Machine-learning estimates, not calculations

[estimated HSE06] monoclinic ZrO₂, iron-for-zirconium substitution paired with a carbon-for-oxygen substitution (remark: shallow levels aren't counted): E(6+/5+) - E_VBM = 0.24 eV
[estimated HSE06] 4H-SiC (space group P6₃mc), platinum-for-silicon substitution paired with an oxygen-for-carbon substitution (remark: shallow levels aren't counted): E(2+/1+) - E_VBM = 0.24 eV
[surrogate HSE06] alpha-Al₂O₃, interstitial oxygen paired with a tungsten-for-aluminum substitution: binding energy Eb (W_Al[2-] + Oᵢ[2-] ⇌ (W_Al-Oᵢ)[4-], energy cost of separating the pair) = -0.19 eV
[ML-HSE06] diamond cubic Si (space group Fd-3m), Al on Si's site next to O on Si's site: binding energy Eb (Fermi energy at the valence band edge, energy cost of separating the pair) = 2.09 eV
[ML-predicted r2SCAN] anatase TiO₂ (space group I4₁/amd), gallium interstitial migration, q = +1: migration barrier = 0.98 eV
[surrogate HSE06] α-quartz SiO₂, hydrogen interstitial paired with an aluminum-for-silicon substitution: binding energy Eb (neutral pair from neutral constituents, energy cost of separating the pair) = 5.93 eV
[surrogate HSE06] w-AlN, sodium interstitial paired with a calcium-for-aluminum substitution: binding energy Eb (Ca_Al[0] + Naᵢ[1+] ⇌ (Ca_Al-Naᵢ)[1+], energy cost of separating the pair) = 0.41 eV
[ML-estimated HSE06] zinc-blende GaAs (space group F-43m), O on As's site next to O on As's site: binding energy Eb (O_As[1-] + O_As[1+] ⇌ (O_As-O_As)[0], energy cost of separating the pair) = 1.15 eV
[ML-estimated HSE06] diamond-cubic C (space group Fd3̄m), vacancy-mediated oxygen diffusion on the carbon sublattice, q = +1: migration barrier = 6.47 eV
[ML-estimated HSE06] β-Si₃N₄, lithium-for-silicon substitution paired with a carbon-for-silicon substitution (remark: shallow levels aren't counted): E_CBM - E(2-/3-) = 3.02 eV
[surrogate HSE06] α-GaN, manganese interstitial paired with a fluorine interstitial: binding energy Eb (Fermi energy at the valence band edge, energy cost of separating the pair) = 0.24 eV
[surrogate HSE06] wurtzite BeO, antisite oxygen on the beryllium sublattice paired with a magnesium-for-beryllium substitution: binding energy Eb (Mg_Be[2-] + O_Be[4-] ⇌ (Mg_Be-O_Be)[6-], energy cost of separating the pair) = 0.28 eV
[ML-predicted r2SCAN] bixbyite In₂O₃ (space group Ia3̄), tungsten interstitial migration, q = +1: migration barrier = 1.47 eV
[estimated HSE06] monoclinic HfO₂ (space group P2₁/c), zirconium-for-hafnium substitution paired with a niobium-for-hafnium substitution (remark: shallow levels aren't counted): E(1+/0) - E_VBM = 3.75 eV
[surrogate HSE06] 2H-MoS₂, scandium-for-molybdenum substitution paired with a gallium-for-molybdenum substitution: binding energy Eb (Ga_Mo[2-] + Sc_Mo[2-] ⇌ (Ga_Mo-Sc_Mo)[4-], energy cost of separating the pair) = -1.26 eV
[estimated HSE06] zincite (ZnO), phosphorus-for-zinc substitution paired with a fluorine-for-oxygen substitution: binding energy Eb (F_O[1+] + P_Zn[3+] ⇌ (F_O-P_Zn)[4+], energy cost of separating the pair) = -1.46 eV
[surrogate HSE06] argutite (GeO₂), sulfur-for-oxygen substitution paired with a potassium-for-germanium substitution: binding energy Eb (K_Ge[1-] + S_O[0] ⇌ (K_Ge-S_O)[1-], energy cost of separating the pair) = 2.03 eV
[ML-predicted r2SCAN] zinc-blende InP (space group F4̄3m), molybdenum interstitial migration, q = 0: migration barrier = 1.07 eV
[ML-estimated HSE06] zinc-blende CdTe (space group F-43m), Ag on Cd's site next to interstitial Ni: binding energy Eb (Fermi energy at the conduction band edge, energy cost of separating the pair) = 0.18 eV
[estimated HSE06] zinc-blende SiGe, nickel interstitial paired with a magnesium-for-silicon substitution, ordered alloy structure: binding energy Eb (neutral pair from neutral constituents, energy cost of separating the pair) = 0.92 eV
[ML-predicted HSE06] rutile SnO₂, vacancy on the tin sublattice paired with a chlorine-for-oxygen substitution: binding energy Eb (Cl_O[1+] + V_Sn[0] ⇌ (Cl_O-V_Sn)[1+], energy cost of separating the pair) = 2.48 eV
[surrogate HSE06] beta-Ga₂O₃ (space group C2/m), potassium interstitial paired with a carbon-for-oxygen substitution: binding energy Eb (neutral pair from neutral constituents, energy cost of separating the pair) = 0.79 eV
[ML-estimated r2SCAN] Si2N2O (space group Cmc21), Nb migration by the interstitial mechanism, orthorhombic, charge 0: migration barrier = 0.8 eV
[ML-predicted HSE06] InGaZnO₄ (space group P2/m), nitrogen-for-oxygen substitution paired with an iodine-for-oxygen substitution, ordered alloy structure: binding energy Eb (I_O[1+] + N_O[2+] ⇌ (I_O-N_O)[3+], energy cost of separating the pair) = -0.06 eV